KBCl4 (P-421c, no. 114) by ML-r²SCAN+rVV10 -> electron effective mass m* 0.77 mₑ
Sr2P2O7 (C2/m, no. 12) by ML-HSE06 -> estimated E_gap 6.64 eV
AcScO3 (Pnma, no. 62) by ML-PBEsol -> static dielectric constant ε0 30.9
Li2ThSe3(102) surface (Fddd, no. 70) by ML-r²SCAN -> surface energy γ 0.42 J/m2
FrInGe4H4N2Cl5 (C2/m, no. 12) by ML-r²SCAN+rVV10 and HSE06 -> static dielectric constant ε0 9.6
tetragonal CuInS2(110) on top of tetragonal SrS2(112) by ML-r²SCAN+rVV10 (remark: this method failed a lab check) -> ideal work of separation (W_sep) 0.89 J/m2
Mg24ZnGa7Cu4 (Amm2, no. 38) by ML-r²SCAN -> estimated E_gap 0.00 eV
AlZn3InTe6 (R3c, no. 161) by ML-HSEsol -> formation enthalpy -0.52 eV per atom